| Compound | Space group | System | Method | Remark | Result |
|---|---|---|---|---|---|
| monolayer ZrSe3 on Co(10-10) | - | - | ML-r2SCAN+rVV10 with HSE06 band edges | this method failed a lab check | Schottky barrier height for electrons 0.2 eV |
| InSiO6As | Aem2 | - | ML-r2SCAN+rVV10 | - | formation energy from the elements -2.0 eV/atom |
| MgBaO2 | Cmcm | - | ML-r²SCAN | - | static k value 16 |
| BaSiBi2 | P-1 | - | ML-r²SCAN | - | ħω_p 2.7 eV |
| MgFrSb | P4/nmm | - | ML-r2SCAN+rVV10 | - | modulus of rigidity 13 GPa |
| amorphous SiO2/HfO2 with an oxide layer of 50% Nd and 50% In, at 10.9×10¹⁴ cations/cm² | - | - | ML-r²SCAN | a learned potential made the glass; this method failed a lab check; the HfO2 is largely crystalline | change in threshold voltage -0.38 V |
| Cu2MgGeSe4 | I-4 | (110) surface | ML-RPBE | - | ΔE_N (RPBE) 1.7 eV |
| amorphous boron silicon zirconium oxide (Si/(B+Si+Zr) = 0.41, Zr/(B+Si+Zr) = 0.13) | - | - | ML-r2SCAN+rVV10 | a learned potential made the glass | Young's modulus 46 GPa |
| Pa2SnS6 | C2/c | - | ML-HSE06 | - | electronic dielectric constant 8 |
| V2W2O11 | C2/m | - | ML-r²SCAN | - | effective mass of a hole (m*_h) 3.2 mₑ |
| Zn5Ni2Y | P4mm | - | ML-r²SCAN | - | room-temperature resistivity 16 μΩ cm |
| amorphous SiAlYON (21.8 at.% Si, 8.4 at.% Al, 6.2 at.% Y, 59.8 at.% O and 3.8 at.% N) | - | - | ML-HSE06 | a learned potential made the glass | predicted band gap including tail states 5.2 eV |